Machine-learning estimates, not calculations

compound; theory; remark; work of separation [J m⁻²]
Fm-3m LaSe(100)/P-3m1 Mg3Sb2(01-11) junction; ML-estimated r2SCAN+rVV10; this method failed a lab check: work of separation; 0.7
Pm-3m LaZn(100)/Pm-3m YAg(100) junction; ML-estimated r2SCAN+rVV10; -; 2.9
Pm-3m FeRh(111)/P2_1/m TaSe3(10-1) junction; ML-estimated r2SCAN+rVV10; -; 1.8
Fm-3m Au(111)/Cmcm VB(010) junction; ML-estimated r2SCAN+rVV10; -; 3.6
P-6m2 LiPd(10-10)/R-3m Y2C(0001) junction; ML-estimated r2SCAN+rVV10; -; 3.1
Pnma NiGe(001)/R-3 BaSnF6(11-20) junction; ML-estimated r2SCAN+rVV10; this method failed a lab check: work of separation; 0.4
P6_3/mmc Re(10-11)/P6/mmm TaB2(10-11) junction; ML-estimated r2SCAN+rVV10; -; 4.4
P63/mmc AuSn(10-10) on I4/mmm Mn3Ga(001); ML-estimated r2SCAN+rVV10; -; 2.4
Fm-3m Ag(100)/Fm-3m HfC(100) junction; ML-estimated r2SCAN+rVV10; -; 1.7
Fmmm Cs2P3(001)/Pnma SrCaSn(100) junction; ML-estimated r2SCAN+rVV10; -; 0.5
Fm-3m CdF2(111)/P-3m1 SnSe2(0001) junction; ML-estimated r2SCAN+rVV10; -; 0.4
Pmmn Cu3Al(001)/I222 Ag2BaSnS4(001) junction; ML-estimated r2SCAN+rVV10; this method failed a lab check: work of separation; 0.9
F-43m LiZnN(110)/P4mm BaTiO3(110) junction; ML-estimated r2SCAN+rVV10; -; 1.2
C2/m TaTe2(20-1)/R3m InSe(0001) junction; ML-estimated r2SCAN+rVV10; this method failed a lab check: work of separation; 0.3
Na(110) on NbB(010) (CrB structure); ML-estimated r2SCAN+rVV10; this method has passed no lab check, and failed one on pairs that react; 1.2
P6/mmm YCo5(0001)/R-3c Ti2O3(01-12) junction; ML-estimated r2SCAN+rVV10; -; 2.4
Pm-3m Ti3AlN(110)/Pm-3m BaZrO3(110) junction; ML-estimated r2SCAN+rVV10; this method failed a lab check: work of separation; 2.4
Cmcm Nb2B3(010)/Cmce Ga(111) junction; ML-estimated r2SCAN+rVV10; -; 3.3
P3_112 V6C5(0001)/P6_3mc PbI2(0001) junction; ML-estimated r2SCAN+rVV10; this method failed a lab check: work of separation; 0.6
Cmcm YSi(010)/Immm RbO(011) junction; ML-estimated r2SCAN+rVV10; this method failed a lab check: work of separation; 0.7
R-3m RbNdS2(10-14)/Fm-3m NaCl(100) junction; ML-estimated r2SCAN+rVV10; -; 0.4
Fm-3m Ag(110)/P2_1/m In6S7(100) junction; ML-estimated r2SCAN+rVV10; this method failed a lab check: work of separation; 1.2
Im-3m Mo(100) on R-3m Ti8C5(01-12); ML-estimated r2SCAN+rVV10; -; 5.6
Fm-3m Au(111)/P6/mmm YSi2(10-11) junction; ML-estimated r2SCAN+rVV10; -; 2.1
Al(001)/Mo-terminated Mo3Si(001) (A15 type) stack; ML-estimated r2SCAN+rVV10; this method has passed no lab check, and failed one on pairs that react; 3.8
Fd-3m LaMg2(100)/P4/mmm TiAlN2(001) [rock salt (100)] junction; ML-estimated r2SCAN+rVV10; -; 1.4
Fd-3m SrPd2(100)/Fm-3m Al(111) junction; ML-estimated r2SCAN+rVV10; -; 2.8
Fm-3m TaC(100)/Cmcm ScGe2(010) junction; ML-estimated r2SCAN+rVV10; -; 1.8
Fd-3m LuIr2(100)/P-31m CaSb2O6(10-12) junction; ML-estimated r2SCAN+rVV10; this method failed a lab check: work of separation; 3.2
Ccce AuSn4(110)/P6_3/mmc Zr(10-10) junction; ML-estimated r2SCAN+rVV10; -; 2.8
P6_322 Ni3N(0001)/Cmc2_1 WP2(111) junction; ML-estimated r2SCAN+rVV10; -; 3.7
F-43m DyNiSb(100)/Fm-3m AgBr(100) junction; ML-estimated r2SCAN+rVV10; -; 1.3